Co4Y2As3P in No. 187
functional: ML-DFT-r2SCAN
mean linear thermal expansion at 300 K: 11.7 ppm/K